compound, symmetry, method, remark, result
a-Se0.77Te0.09Sb0.08Sn0.06, -, ML-r2SCAN+rVV10, a learned potential made the glass, dens. 4.8 g/cm^3
Ni5InAs, P4/mmm, ML-r2SCAN meta-GGA, -, bulk resistivity at room temperature 15 uOhm cm